Surrogate-model predictions

Q: What does surrogate r2SCAN+rVV10 give for K(110) on MoN(0001) (δ-MoN structure) (remark: this method has passed no lab check, and failed one on pairs that react)?
A: The ideal work of separation is 1.56 J/m^2.

Q: What does surrogate r2SCAN+rVV10 give for Cu2CdSnTe4(001) (I-42m) with a NiSi(111) (Pnma) overlayer (remark: this method failed a lab check: work of separation)?
A: The ideal work of separation is 1.5 J/m^2.

Q: What does surrogate r2SCAN+rVV10 give for I4/mcm Mo2B(101) on P63/mcm Ti5Si3(10-11)?
A: The ideal work of separation is 5.11 J/m^2.

Q: What does surrogate r2SCAN+rVV10 give for Mo2N(001) (I41/amd) with a NiB(110) (Cmcm) overlayer?
A: The ideal work of separation is 3.69 J/m^2.

Q: What does surrogate r2SCAN+rVV10 give for SrMg2Bi2(0001) (P-3m1) with a GaAsO4(0001) (P3121) overlayer?
A: The ideal work of separation is 2.3 J/m^2.

Q: What does surrogate r2SCAN+rVV10 give for LaMg(110) (Pm-3m) with a NbAu2(11-20) (P6/mmm) overlayer?
A: The ideal work of separation is 3.12 J/m^2.

Q: What does surrogate r2SCAN+rVV10 give for Zn(0001) (P63/mmc) with a Ta2Ni(101) (I4/mcm) overlayer?
A: The ideal work of separation is 3.49 J/m^2.

Q: What does surrogate r2SCAN+rVV10 give for CuPN2(101) (I-42d) with a LiO(11-20) (P63/mmc) overlayer?
A: The ideal work of separation is 1.41 J/m^2.